Surrogate-model predictions

{"formula": "bixbyite yttrium oxide", "case": "N-Zn pair (N_O–Zn_Y)", "xc": "ML-hybrid DFT (HSE06)", "Eb (positive if bound) for neutral pair from neutral constituents [eV]": 1.87}
{"formula": "diamond (carbon)", "case": "N-Cl pair (N_C–Cl_i)", "xc": "estimated hybrid DFT (HSE06)", "Eb (positive if bound) for N_C^{0} + Cl_i^{-1} -> (N_C-Cl_i)^{-1} [eV]": 2.95}